formula & space group & method & predicted E$_{g}$ [eV] \\
\hline
CuInSnSiN4 & P21/c & ML-r2SCAN+rVV10 & 0.50 \\
Rh$_{5}$O$_{8}$ & C2 & ML-r2SCAN+U & 0.04 \\
Y$_{3}$Fe$_{10}$Bi$_{2}$B$_{16}$ & P$\bar{3}$m1 & ML-r²SCAN & 0.00 \\
ScNiPdCo$_{3}$ & R3m & ML-r²SCAN & 0.00 \\